bromine in nickel at 450 K by ML-r2SCAN meta-GGA → free energy change per solute atom on segregation from the bulk to grain boundaries -1.30 eV
bilayer TaNi2S2 by ML-r²SCAN+rVV10 (remark: this method failed a lab check) → energy per unit area required to separate the layers 0.379 J m⁻²
NaSbTeSe in P2$_1$/c, No. 14, (001)-oriented surface by ML-r²SCAN+rVV10 → ionisation energy 4.99 eV
Y2NiPd5 in R-3m by ML-r2SCAN meta-GGA → estimated E$_{gap}$ 0.00 eV
CaZr$_x$Hf$_{1-x}$O$_3$ (x = 0.75)/SrHfO$_3$ heterojunction on SrTiO$_3$(001) by an ML model of a dielectric-dependent hybrid with spin–orbit coupling (remark: this method failed a lab check) → hole barrier from CaZr$_{0.75}$Hf$_{0.25}$O$_3$ into SrHfO$_3$ 0.08 eV
Ra2HfO4 in Pnma by ML-HSE06 hybrid DFT → estimated E$_{gap}$ 4.95 eV
Ag$_3$InTiS$_4$ in F$\bar{4}$3m, No. 216 by ML-r²SCAN+rVV10 → direction-averaged phonon thermal conductivity of the isotopically pure crystal at 300 K from the Boltzmann transport equation with r2SCAN 0.41 W m-1 K-1
MnCo$_2$Sn$_3$ in Cmmm, No. 65, (111)-oriented surface by ML-r2SCAN meta-GGA → r2SCAN-calculated hydrogen adsorption energy ΔE_H -0.67 eV
KTiSr$_2$Ca$_4$Nb$_8$O$_{24}$ in Pmmm, No. 47 by ML-r2SCAN meta-GGA → bulk modulus B$_0$ 197 GPa
Sn$_{0.75}$Ti$_{0.13}$W$_{0.12}$O$_{2.12}$ glass by ML-r²SCAN+rVV10 (remark: a learned potential made the glass) → Young's modulus 114 GPa
antimony(III) iodide (SbI$_3$) in P2$_1$/c, No. 14, neutral point defect v$_{I}$, I-rich conditions by ML-r²SCAN+rVV10 → formation enthalpy 1.64 eV
La$_3$YO$_6$ in R$\bar{3}$, No. 148, point defect Zn$_{i}$ by an ML model of the study of a defect (r²SCAN, against HSE06's band edges) (remark: further charges may be stable) → defect formation energy at mid-gap under the most favorable growth conditions 1.22 eV
AlSi$_2$Sn$_2$Sb in C2/m, No. 12 by ML-r2SCAN meta-GGA → orientation-averaged linear expansion coefficient α(300 K) 4.9 ppm/K
Rb$_2$CdGeTe$_4$ in I$\bar{4}$2m, No. 121 by ML-r2SCAN meta-GGA → conduction-band effective mass 0.36 mₑ
HgZn$_3$Se$_2$S$_2$ in C2, No. 5, (100)-oriented surface, from the bulk band edges by ML-r2SCAN meta-GGA → ionisation energy 5.83 eV
Ba$_3$Al$_2$P$_4$ in C2/c, No. 15, barium–aluminum anti-site defect pair, charge: 0 by ML-r²SCAN+rVV10 → ΔE for site exchange of a nearby atom pair 3.73 eV
Ag2CdSnS4 in I-42m, at 300 K by ML-r2SCAN meta-GGA → lattice thermal conductivity κ$_l$ in the absence of isotopic disorder 0.76 W m-1 K-1
Cu3Zn2O5 in P2/m, at 300 K by ML-r2SCAN meta-GGA → lattice thermal conductivity κ$_l$ in the absence of isotopic disorder 9.4 W m-1 K-1
Nb$_4$P$_3$N in P6$_3$/mmc, No. 194 by ML-r²SCAN+rVV10 → ΔH$_f$ -1.10 eV/atom
CaZn16Be15Te32 in I-4 by ML-HSEsol → estimated E$_{gap}$ 2.68 eV
Li2WO4 in Fd-3m, neutral O vacancy, O-rich by ML-r²SCANh → formation enthalpy 5.54 eV
Zr2SiO6 in C2/c, Mn on O's site by ML-r²SCAN with HSE06 band edges (remark: further charges may be stable) → acceptor ionization energy (0/-) 4.32 eV
Cs2ZnI4 in Pnma by ML-HSE06 hybrid DFT → estimated E$_{gap}$ 4.31 eV
Zr$_4$VB$_5$ in I4/m, No. 87 by ML-r2SCAN meta-GGA → electrical resistivity at 300 K 33.1 μΩ·cm
EuMg$_2$H$_6$ in P4/mmm, No. 123 by ML-r²SCAN+rVV10 → ΔH$_f$ -0.40 eV/atom
Sn(SH)Br in P6$_3$mc, No. 186 by ML-HSE06 hybrid DFT → estimated E$_{gap}$ 2.56 eV
AlP$_{1-x}$Sb$_x$ (x = 0.0625)/Al$_x$Ga$_{1-x}$As (x = 0.5625) heterojunction on GaAs(001) by ML-HSE06 with spin–orbit coupling (remark: this method failed a lab check) → electron barrier from AlP$_{0.9375}$Sb$_{0.0625}$ into Al$_{0.5625}$Ga$_{0.4375}$As 0.65 eV
yttrium ultraphosphate (YP$_5$O$_{14}$) in P1, No. 1 by ML-r2SCAN meta-GGA → conduction-band effective mass 0.59 mₑ
InAs0.9375Sb0.0625/In0.5Al0.5As0.0625P0.9375 on GaAs0.0625Sb0.9375(001) by ML-HSE06 with spin–orbit coupling (remark: this method failed a lab check) → hole barrier from InAs$_{0.9375}$Sb$_{0.0625}$ into In$_{0.5}$Al$_{0.5}$As$_{0.0625}$P$_{0.9375}$ 0.39 eV
Ba8Ce15IrO32 in R-3m by ML-HSE06 hybrid DFT → estimated E$_{gap}$ 1.47 eV
CoMnScSbO6 in R3, O vacancy by ML-DD-RSH-CAM (remark: further charges may be stable) → acceptor ionization energy (0/-) 3.73 eV
TiS$_3$ monolayer contacted by VN(100) by ML-r²SCAN+rVV10 with HSE06 band edges (remark: this method failed a lab check) → electron injection barrier 0.11 eV